amorphous Sb33Te60Se7 | an ML model of a learned potential | density 5.99 g cm⁻³
amorphous Si51Cr49 oxynitride with 36% N | an ML model of a learned potential | density 3.39 g cm⁻³
a-As$_{38}$Ga$_{10}$S$_{52}$ | an ML model of a learned potential | density 3.32 g cm⁻³
amorphous Ti63Sb37 oxynitride with 34% N | an ML model of a learned potential | density 4.88 g cm⁻³
a-Al$_{0.78}$Ge$_{0.22}$O$_{1.61}$ | an ML model of a learned potential | density 3.21 g cm⁻³
a-Si$_{0.55}$Mg$_{0.32}$Y$_{0.13}$O$_{1.615}$ | an ML model of a learned potential | density 2.91 g cm⁻³
a-Bi$_{18}$Ge$_{32}$Se$_{6}$Te$_{44}$ | an ML model of a learned potential | density 5.58 g cm⁻³
amorphous Si71Ta29 oxide | an ML model of a learned potential | density 3.59 g cm⁻³
amorphous Al70Si23Mg7 oxide | an ML model of a learned potential | density 2.75 g cm⁻³
a-SiMgO$_{x}$N$_{y}$ (Si:Mg = 75:25, O:N = 89:11) | an ML model of a learned potential | density 2.48 g cm⁻³
amorphous Ta44As35Sc17Sr4 oxide | an ML model of a learned potential | density 5.31 g cm⁻³
a-Ge$_{21}$Se$_{5}$Te$_{74}$ | an ML model of a learned potential | density 5.29 g cm⁻³